{"compound": "H in hcp Co at 900 K", "method": "ML-r2SCAN", "GB segregation free energy [eV]": -0.16}
{"compound": "Na impurity in Au at T = 850 K", "method": "ML-r2SCAN", "GB segregation free energy [eV]": -0.22}
{"compound": "In in Ru at 550 K", "method": "ML-r2SCAN", "GB segregation free energy [eV]": -0.74}
{"compound": "S impurity in Ni at T = 900 K", "method": "ML-r2SCAN", "GB segregation free energy [eV]": -1.19}